Machine-learning estimates, not calculations

## tetragonal ZrO2, Ag interstitial [+2]
ML-estimated r2SCAN results
long-range migration barrier: 1.91 eV